Machine-learning estimates, not calculations

| crystal | space group | case | theory | remark | result |
|---|---|---|---|---|---|
| 4H-SiC | - | boron substituting for silicon paired with palladium replacing a carbon atom | ML-HSE06 | - | binding energy in the neutral charge state 3.1 eV |
| CaF2 | Fm-3m | Ga at a site normally held by F and Si substituting for Ca on neighbouring sites | ML-estimated HSE06 | shallow levels aren't counted | transition level above valence band (+1/-1) 7.1 eV |
| alpha-quartz SiO2 | - | B_Si-I_O complex | surrogate HSE06 | - | binding energy of the pair in charge state -1 1.09 eV |
| wurtzite GaN | - | vacancy-assisted Cd on Ga sites (with V_Ga) in charge state -4 | ML-estimated HSE06 | - | kinetic barrier to long-range diffusion 2.26 eV |